- Ga (I41/amd), dilute Al solute: ML-DFT-r2SCAN dissolution energy from the elemental solute 0.25 eV